Approximate values: calculated results with some random noise added.

The approximate r2SCAN+rVV10 functional places the work per unit area to separate the interface into two free surfaces for a film of TiRu(100) on Ca<sub>4</sub>Bi<sub>2</sub>O(001) (remark: this method failed a lab check: work of separation) at 2.01 J m⁻².
The reversible work per unit area to separate the interface into two free surfaces obtained with approximate r2SCAN+rVV10 for the fluorite-type SrF<sub>2</sub>(110)–K(110) interface (remark: this method failed a lab check: a work of adhesion's change between two substrates) is about 0.13 J m⁻².
The predicted work per unit area to separate the interface into two free surfaces for a film of BeSiN<sub>2</sub>(010) on t-HfO<sub>2</sub>(100), using approximate r2SCAN+rVV10, is 2.45 J m⁻².
Note on the Ca-ended orthorhombic perovskite-type CaTiO<sub>3</sub>(010)–Ta(110) interface (remark: this method failed a lab check: a work of adhesion's change between two substrates): reversible work per unit area to separate the interface into two free surfaces with approximate r2SCAN+rVV10 is about 1.7 J m⁻².
When Cu3Au(111) on V-ended V2AlC(0001) (211 MAX structure) is treated with approximate r2SCAN+rVV10, the reversible work per unit area to separate the interface into two free surfaces is 3.73 J m⁻².
Method: approximate r2SCAN+rVV10; property: work per unit area to separate the interface into two free surfaces; structure: Li2S(111)/Rb2PtCl6(111); value: 0.26 J m⁻².
Note on a film of PdCoO<sub>2</sub>(01-12) on NbRuSb(110) (remark: this method failed a lab check: work of separation): work per unit area to separate the interface into two free surfaces with approximate r2SCAN+rVV10 is 3.14 J m⁻².
Note that the approximate r2SCAN+rVV10 work per unit area to separate the interface into two free surfaces for Fd-3m LuRh2(111) on Pna21 BeSiN2(010) (remark: this method failed a lab check: work of separation) is 2.90 J m⁻².
Here the work per unit area to separate the interface into two free surfaces for a film of Y<sub>2</sub>C<sub>3</sub>(100) on LiPd(10-10) is given by approximate r2SCAN+rVV10 as about 2.51 J m⁻².
The approximate r2SCAN+rVV10 work per unit area to separate the interface into two free surfaces for a film of CuSbS<sub>2</sub>(001) on Pb<sub>2</sub>ZrTiO<sub>6</sub>(110) [perovskite (100)] is about 0.34 J m⁻².
With approximate r2SCAN+rVV10, the work per unit area to separate the interface into two free surfaces for P4/nmm HfSiS(001) on R3m Sb2TeSe2(0001) (remark: this method failed a lab check: work of separation) is about 0.36 J m⁻².
We consider the TiSi<sub>2</sub>(001) (C54 type)–In(101) interface, for which the approximate r2SCAN+rVV10 reversible work per unit area to separate the interface into two free surfaces is 1.69 J m⁻².
Approximate r2SCAN+rVV10 | a film of PbSe(111) on YOF(0001) | work per unit area to separate the interface into two free surfaces | 0.3 J m⁻²
In this work, the work per unit area to separate the interface into two free surfaces for a film of ScAlO<sub>3</sub>(100) on InP(110) at the approximate r2SCAN+rVV10 level is about 0.65 J m⁻².
Turning to C2/m CuAl(10-1) on Pnma TcP3(100) (remark: this method failed a lab check: work of separation), the approximate r2SCAN+rVV10 work per unit area to separate the interface into two free surfaces amounts to about 2.3 J m⁻².
Estimated work per unit area to separate the interface into two free surfaces for a film of TaS<sub>3</sub>(10-1) on PrNbO<sub>4</sub>(22-1) (remark: this method failed a lab check: work of separation) (approximate r2SCAN+rVV10): 0.1 J m⁻².
For a film of Rb<sub>2</sub>Se<sub>3</sub>(010) on Ba<sub>4</sub>As<sub>2</sub>O(001), the approximate r2SCAN+rVV10 work per unit area to separate the interface into two free surfaces is 0.8 J m⁻².
In the approximate r2SCAN+rVV10 description of Pbcn Mo2C(010) on F-43m LiAlSi(110) (remark: this method failed a lab check: work of separation), the work per unit area to separate the interface into two free surfaces is 3.24 J m⁻².
